Estimates, from a fitted model

For each compound: ML-estimated lowest direct gap [eV]; ML-estimated Debye temperature [kelvin]; ML-estimated linear thermal expansion coefficient [10⁻⁶/K]; ML-estimated elastic modulus E [GPa]; ML-estimated microhardness [HV]
Fe₀.₀₅Cr₁.₉₅O₃ is 2.55, 690, 7.3, 292, 2300
Be₄P₂C₃N₉ is 5.40, 750, 6.4, 172, 1300
Na₂Ga₂SeS₃ is 3.61, 240, 16.9, 36.9, 180
BaCuSnSe₄ is 1.69, 190, 14.0, 42.3, 180
Ba0.05Pb0.95O is 2.66, 160, 19.2, 42.2, 210
BiS₀.₄₆Se₀.₅₄I is 1.43, 130, 21.7, 29.8, 77
SrTmSe3Ag is 2.44, 220, 14.6, 69, 170
Mo₀.₉La₀.₁S₂ (space group P6₃/mmc) is 1.33, 320, 8.9, 95, 556
CsNaTl₂O₄ is 2.03, 250, 17.5, 82, 250
Cd₃Li₂Sn₂Se₈ is 2.04, 190, 9.4, 36.8, 170
YCuSe₂ (space group P3m1) is 1.97, 240, 11.6, 72, 250
Cu₂HgAsSe₄ is 0.68, 210, 8.8, 57, 170
PSeBr is 2.42, 150, 26.9, 21.6, 80
Tl₂ZnF₈ is 4.73, 240, 19.0, 60, 210
Pb₀.₃Sr₀.₇Ti₀.₉₉₅Mn₀.₀₀₅O₃ is 3.53, 470, 9.8, 212, 685
Ni₄TeO₇ is 3.09, 530, 10.4, 207, 800
(CH₃NH₃)₃Cd₂I₉ is 3.01, 150, 28.3, 13.4, 100
Na2SrSb2Cd is 0.85, 220, 20.8, 47.9, 220
Ge₀.₉Sn₀.₁S is 1.54, 260, 13.3, 47.6, 140
PtGa₂S₄ is 2.21, 240, 10.6, 60, 340
Sn₀.₆₆Ge₀.₃₄S is 1.37, 230, 13.7, 48.4, 100
MgSnP₂ (space group Pna2₁) is 2.38, 350, 4.5, 73, 480
LaTaS4 (space group Fm-3m) is 1.35, 260, 10.8, 77, 290